Machine-learning estimates, not calculations

- Pm-3m RuAl(110) on P-3m1 PtSe2(0001): estimated r2SCAN+rVV10 work of separation W$_{sep}$ 1.51 J/m2